Estimated by a model fitted to DFT

| formula | functional | remark | ideal work of separation [J/m2] |
|---|---|---|---|
| Ni3Si (100) (Pm-3m) on a Ca3PN (100) (Pm-3m) substrate | ML-estimated r2SCAN+rVV10 | this method failed a lab check: work of separation | 2.2 |
| K2PdCl4 (001) (P4/mmm) on a MgH2 (110) (P42/mnm) substrate | ML-estimated r2SCAN+rVV10 | - | 0.1 |
| SrRuO3 (010) (Pnma) on a Cd (0001) (P63/mmc) substrate | ML-estimated r2SCAN+rVV10 | - | 1.6 |
| Fm-3m Au(111) on I4/mmm Gd2BiO2(101) | ML-estimated r2SCAN+rVV10 | - | 1.3 |
| CuAl (001) (C2/m) on a TiC (100) (Fm-3m) substrate | ML-estimated r2SCAN+rVV10 | - | 2.2 |
| CuAl (11-2) (C2/m) on a Hf3Ge2 (110) (P4/mbm) substrate | ML-estimated r2SCAN+rVV10 | - | 3.4 |
| Nb3Ge (100) (Pm-3n) on a CuSe2 (010) (Pnnm) substrate | ML-estimated r2SCAN+rVV10 | - | 3.3 |
| ZrTe (11-20) (P-6m2) on a V3Si (111) (Pm-3n) substrate | ML-estimated r2SCAN+rVV10 | - | 2.8 |
| PtSn2 (110) (Fm-3m) on a GdScO3 (001) (Pnma) substrate | ML-estimated r2SCAN+rVV10 | this method failed a lab check: work of separation | 0.9 |
| VB2 (10-12) (P6/mmm) on a NbO (100) (Pm-3m) substrate | ML-estimated r2SCAN+rVV10 | - | 5.3 |
| R-3m B13C2(0001) on Pm-3m PaIr3(111) | ML-estimated r2SCAN+rVV10 | - | 5.2 |
| ScAuSn (100) (F-43m) on a LuNiSb (110) (F-43m) substrate | ML-estimated r2SCAN+rVV10 | - | 1.9 |
| Co2AlSi2 (0001) (P-3m1) on an InSe (0001) (P-6m2) substrate | ML-estimated r2SCAN+rVV10 | this method failed a lab check: work of separation | 0.3 |
| RuO2 (101) (P42/mnm) on a MgAu (110) (Pm-3m) substrate | ML-estimated r2SCAN+rVV10 | - | 2.3 |
| BaCu2S2 (100) (Pnma) on a MgI2 (0001) (P-3m1) substrate | ML-estimated r2SCAN+rVV10 | - | 0.4 |
| CoSi2 (111) (Fm-3m) on a Ho (10-11) (P63/mmc) substrate | ML-estimated r2SCAN+rVV10 | - | 3.7 |